# A fitted model's guesses for possibly hypothetical materials

When Ta(110)/O-ended delafossite-type PtCoO₂(01−11) is calculated with ML-r²SCAN+rVV10 (remark: this method failed a lab check), the work of separation is 4.37 J/m².